Estimated by a model fitted to DFT

Calculations on a complex of the Mn_Al substitutional defect and an empty Al lattice site at nearest-neighbour separation in θ-Al2O3 with ML-estimated HSE06 yield a binding energy (positive if they attract) (Mn_Al(0) + v_Al(-1) → Mn_Al–v_Al(-1)) of 1.47 eV.
With ML-HSE06, we obtain for Al on the C site paired with substitutional Be on the Si sublattice in 4H-SiC (P63mc) a binding energy when E_F lies at the conduction band's bottom of -0.67 eV.